Estimates, from a fitted model

Columns: ML-estimated bandgap [eV]; ML-estimated highest phonon frequency [cm⁻¹]; ML-estimated low-frequency dielectric constant; ML-estimated formation enthalpy [eV/atom]; ML-estimated polycrystalline shear modulus [GPa]
Te$_{0.96}$Se$_{0.04}$O$_3$ 3.11 860 14.3 -1.0 100
Yb0.79Ca1.21O3 3.72 670 16.1 -3.3 56
Te$_2$Mo$_{2.94}$Ti$_{0.06}$Se$_7$Br$_{10}$ 1.41 360 9.2 -0.46 8.0
Ga$_{0.75}$Gd$_{0.25}$BiMoO$_6$ 3.03 920 25.8 -2.0 36.7
Yb$_3$Si$_5$SN$_9$ 2.92 1000 13.3 -1.6 99
Rb$_3$Sm$_2$Br$_9$ 4.49 180 8.0 -2.2 7.4
PbCu$_3$Ti$_4$O$_{12}$ 1.62 740 183 -2.4 97
RbCd$_4$Ga$_5$Te$_{12}$ 1.60 230 11.3 -0.52 14.0
CaP$_2$Te$_2$S$_2$ 1.66 490 17.1 -0.64 15.1
Ba$_3$WN$_4$ [Pmn2$_1$] 2.22 870 16.0 -1.1 27.2
ZrNF [R-3m] 3.13 670 19.8 -2.8 81
Zr$_{0.98}$Cu$_{0.02}$O$_2$ 5.03 740 23.4 -3.8 91
Sr$_7$Li$_2$Ti$_3$O$_{14}$ 3.92 760 21.0 -3.2 63
Rb$_6$Cu$_5$B$_2$Cl$_6$F$_{16}$ 2.97 920 5.4 -2.3 11.6
Sn$_{0.8}$B$_{0.2}$O$_2$ 3.85 1100 12.1 -2.0 74
K2SnSeO6 3.47 840 10.5 -1.6 47.0
Rb$_2$AgAsSe$_4$ 1.62 290 9.0 -0.65 8.1
Ca$_6$Ru$_2$ON$_6$ 0.80 840 15.7 -1.1 47.5
CsTl(SSe$_4$)$_2$ 1.81 390 12.5 -0.30 8.1
Ho$_{0.4}$Tb$_{0.6}$Ag$_3$Te$_3$ 0.60 180 16.3 -0.65 16.9
Mn$_{0.2}$Fe$_{0.8}$NiO$_2$ 2.64 540 14.3 -1.4 64
Sr$_3$BPS$_7$ 3.15 850 10.3 -1.5 20.0
Mn4Sb2I3 1.73 220 13.8 -0.43 13.1
Hg$_{1.5}$Cd$_{1.5}$AsS$_4$Cl [P6$_3$mc] 2.54 410 17.6 -0.51 15.5